Rough figures, taken from calculations and perturbed at random

{"formula": "zincite (OZn)", "case": "Li–Cu defect pair (LiZn–CuZn)", "xc": "approximate DFT-HSE06", "(-/0) charge transition level above the VBM [eV]": 0.83}
{"formula": "quartz (O2Si)", "sg": "#154", "case": "Li–vacancy defect pair (Li(i)–V(Si))", "xc": "approximate DFT-HSE06", "remark": "the host may rearrange around v_Si–Li_i(+1); the host may rearrange around v_Si–Li_i(0)", "(0/+) charge transition level above the VBM [eV]": 1.55}
{"formula": "monoclinic HfO2", "sg": "P21/c", "case": "W on Hf's site next to Zr on Hf's site", "xc": "approximate DFT-HSE06", "remark": "some electrons of W_Hf–Zr_Hf(-3) may be the host's own", "(3-/-) charge transition level above the VBM [eV]": 5.28}
{"formula": "zinc-blende InP", "sg": "F-43m", "case": "Cd on In's site next to Cd on In's site", "xc": "approximate DFT-HSE06", "(2-/-) charge transition level above the VBM [eV]": 0.34}
{"formula": "3C-CSi", "sg": "#216", "case": "vacancy–O defect pair (VSi–OC)", "xc": "approximate DFT-HSE06", "(0/+) charge transition level above the VBM [eV]": 0.64}
{"formula": "HfO4Si", "sg": "#141", "case": "Y–P defect pair (YHf–PSi)", "xc": "approximate DFT-HSE06", "(2-/0) charge transition level above the VBM [eV]": 5.66}
{"formula": "corundum (Al2O3)", "case": "O–La defect pair (O(i)–La(Al))", "xc": "approximate DFT-HSE06", "(0/+) charge transition level above the VBM [eV]": 1.5}
{"formula": "HfO4Zr", "sg": "#7", "case": "vacancy–Al defect pair (VO–AlHf), atomically ordered alloy", "xc": "approximate DFT-HSE06", "(3-/-) charge transition level above the VBM [eV]": 5.01}
{"formula": "B1 MgO", "case": "H–Ti defect pair (H(i)–Ti(Mg))", "xc": "approximate DFT-HSE06", "(0/+) charge transition level above the VBM [eV]": 4.43}
{"formula": "alpha-OSn", "sg": "#129", "case": "Ga incorporated on the Sn sublattice (GaSn)", "xc": "approximate DFT-HSE06", "(-/0) charge transition level above the VBM [eV]": 0.17}
{"formula": "zinc-blende GeSi", "sg": "#216", "case": "H–vacancy defect pair (H(i)–V(Si)), atomically ordered alloy", "xc": "approximate DFT-HSE06", "(3-/2-) charge transition level above the VBM [eV]": 0.52}
{"formula": "cubic SZn", "case": "vacancy–Al defect pair (VS–AlZn)", "xc": "approximate DFT-HSE06", "(+/3+) charge transition level above the VBM [eV]": 1.32}
{"formula": "C", "sg": "Fd-3m", "case": "As on C's site next to Si on C's site", "xc": "approximate DFT-HSE06", "(-/+) charge transition level above the VBM [eV]": 4.01}
{"formula": "2H-MoS2", "sg": "P63/mmc", "case": "vacancy of Mo next to a vacancy of S", "xc": "approximate DFT-HSE06", "remark": "a lower state of v_Mo–v_S(-1) may be missing", "(-/0) charge transition level above the VBM [eV]": 0.36}
{"formula": "hexagonal La2O3", "sg": "P-3m1", "case": "Zr on La's site next to a vacancy of O", "xc": "approximate DFT-HSE06", "(3-/2-) charge transition level above the VBM [eV]": 4.61}
{"formula": "c-Si", "case": "Si–B defect pair (Si(i)–B(Si))", "xc": "approximate DFT-HSE06", "(-/+) charge transition level above the VBM [eV]": 0.95}
{"formula": "m-O2Zr", "case": "H–C defect pair (H(i)–C(O))", "xc": "approximate DFT-HSE06", "remark": "C_O–H_i(+5) may not be converged", "(3+/5+) charge transition level above the VBM [eV]": 2.4}
{"formula": "wurtzite BeO", "sg": "P63mc", "case": "vacancy of O next to interstitial H", "xc": "approximate DFT-HSE06", "remark": "the atom fills the vacancy", "(+/3+) charge transition level above the VBM [eV]": 1.6}
{"formula": "monoclinic Ga2O3", "case": "Zn–Sn defect pair (ZnGa–SnGa)", "xc": "approximate DFT-HSE06", "(0/+) charge transition level above the VBM [eV]": 0.35}
{"formula": "beta-N4Si3", "sg": "#176", "case": "O–Si defect pair (O(i)–Si(N))", "xc": "approximate DFT-HSE06", "remark": "Si_N–O_i(+3) can rearrange into a lower defect; the host may rearrange around Si_N–O_i(+3); Si_N–O_i(+1) can rearrange into a lower defect; the host may rearrange around Si_N–O_i(+1); Si_N–O_i can rearrange into a lower defect", "(+/3+) charge transition level above the VBM [eV]": 0.73}
{"formula": "quartz-type GeO2", "case": "S incorporated on the O sublattice (SO)", "xc": "approximate DFT-HSE06", "remark": "the host may rearrange around S_O(+2)", "(+/2+) charge transition level above the VBM [eV]": 1.05}
{"formula": "zinc-blende CdTe", "sg": "F-43m", "case": "As on Te's site next to P on Te's site", "xc": "approximate DFT-HSE06", "remark": "a lower state of As_Te–P_Te(+1) may be missing", "(2-/+) charge transition level above the VBM [eV]": 0.35}
{"formula": "N2OSi2", "sg": "#36", "case": "B incorporated on the Si sublattice (BSi)", "xc": "approximate DFT-HSE06", "(0/+) charge transition level above the VBM [eV]": 0.84}
{"formula": "cubic AlAs", "case": "vacancy–Te defect pair (VAl–TeAs)", "xc": "approximate DFT-HSE06", "(2-/-) charge transition level above the VBM [eV]": 0.94}
{"formula": "c-In2O3", "case": "F–C defect pair (FO–CO)", "xc": "approximate DFT-HSE06", "(-/+) charge transition level above the VBM [eV]": 2.52}
{"formula": "cuprite Cu2O", "case": "Cl–Cl defect pair (ClO–ClO)", "xc": "approximate DFT-HSE06", "(2-/-) charge transition level above the VBM [eV]": 1.94}
{"formula": "rhombohedral LaAlO3", "sg": "R-3c", "case": "O vacancy", "xc": "approximate DFT-HSE06", "(+/2+) charge transition level above the VBM [eV]": 3.84}
{"formula": "zinc-blende AsGa", "sg": "#216", "case": "vacancy–Si defect pair (VAs–SiGa)", "xc": "approximate DFT-HSE06", "remark": "Si_Ga–v_As(-1) can rearrange into a lower defect; Si_Ga–v_As(-2) can rearrange into a lower defect; Si_Ga–v_As can rearrange into a lower defect; at or just beyond a band edge in HSE06", "(2-/-) charge transition level above the VBM [eV]": 1.83}
{"formula": "2H-WS2", "sg": "P63/mmc", "case": "vacancy of W next to a vacancy of W", "xc": "approximate DFT-HSE06", "remark": "v_W–v_W(-2) may not be converged; the host may rearrange around v_W–v_W(-1)", "(2-/-) charge transition level above the VBM [eV]": 1.25}
{"formula": "wurtzite AlN", "sg": "#186", "case": "Be incorporated on the Al sublattice (BeAl)", "xc": "approximate DFT-HSE06", "(-/0) charge transition level above the VBM [eV]": 0.68}